# Neural-network predictions for real and hypothetical materials

ML-DFT-r2SCAN run on crystalline NiPt on amorphous HfO2 (remark: a learned potential made the glass; this method failed a lab check) finished: effective work function of the metal on the dielectric = 5.05 eV
ML-r²SCAN+U run on MnFeV(PO4)3 (R3c, rhombohedral) (remark: without LO-TO splitting) finished: top zone-centre optical mode = 1226 1/cm
ML-DFT-r2SCAN run on amorphous Mg47Si44Ti9 oxide (remark: a learned potential made the glass) finished: formation energy E_f = -2.96 eV per atom
ML-DFT-r2SCAN run on barium cadmium manganese oxide Ba3CdMn4O12 (Im-3, cubic) (remark: without LO-TO splitting) finished: top zone-centre optical mode = 669 1/cm
ML-DFT-r2SCAN run on Sr2La6Sb2Se7S(001) (P4bm, tetragonal) finished: ΔE_COOH* (r2SCAN) = -0.52 eV
ML-r²SCAN and r²SCAN+rVV10 run on Ga10Sb3As3S6 (Cc) finished: electronic part of the relative permittivity (ε_el) = 9.3
ML-r²SCAN with HSE06 band edges run on Si(111) contacted by Re, with segregated H (remark: this method failed a lab check) finished: electron injection barrier = 0.53 eV
ML-HSE06 + spin-orbit coupling run on MgS0.125Se0.0625Te0.8125/CdSe0.0625Te0.9375 on MgSe0.1875Te0.8125(110) (remark: this method failed a lab check) finished: E_c(CdSe0.0625Te0.9375) - E_c(MgS0.125Se0.0625Te0.8125) = -0.74 eV
ML-DFT-r2SCAN run on Cd8Ga12O25(O2) (R3m), (12-32) surface finished: surface energy = 1.12 J m⁻²
ML-r²SCAN+rVV10 run on stack of two FeSb2O3Br2 monolayers (remark: this method failed a lab check) finished: W_sep = 0.278 J m⁻²
ML-r²SCAN+rVV10 run on Rh(001)/ε-TaN-type TaN(11−20) (remark: this method failed a lab check) finished: ideal work of separation = 3.38 J m⁻²
an ML model of the study of a defect (r²SCAN+rVV10, against HSE06's band edges) run on GeSi3C4 (Pmn21, orthorhombic), Sb_C (remark: further charges may be stable) finished: formation energy of the defect with the Fermi level at mid-gap, under growth conditions that favour it = 5.62 eV